## barium manganese plutonium oxide (Ba2MnPuO6) (space group No. 225)
ML-r²SCAN+U results
shear modulus: 72 GPa

## Hf0.9Zn0.1O1.63N0.18 gate dielectric on AlGaAs2
ML-r²SCAN with hybrid band edges results
remark: a learned potential made the glass; this method failed a lab check
conduction-band offset (Hf0.9Zn0.1O1.63N0.18 minus AlGaAs2): 1.11 eV

## CuAl(001)/PtGe(001)
ML-r²SCAN+rVV10 results
remark: this method failed a lab check
interfacial work of separation: 2.48 J m-2

## yttrium tantalum oxide (YTaO4) (space group No. 141)
ML-r2SCAN results
ε∞: 3.71

## In2TeGa (space group No. 187), neutral tellurium-site vacancy, Te-rich
ML-r²SCAN+rVV10 results
E_f: 2.15 eV

## Al0.625Ga0.375As0.875Sb0.125/GaAs0.6875P0.3125 heterojunction on CdS0.5625Se0.4375(001)
ML-HSE06+SOC results
remark: this method failed a lab check
conduction-band offset (GaAs0.6875P0.3125 minus Al0.625Ga0.375As0.875Sb0.125): -0.39 eV

## Ga(010) on ZnO(11−20) (wurtzite structure)
ML-r²SCAN+rVV10 results
remark: this method failed a lab check
interfacial work of separation: 1.32 J m-2

## lutetium sulfide (Lu2S3) (space group No. 166), (10-17) surface plane, from the bulk band edges
ML-HSE06 results
ionisation energy: 6.58 eV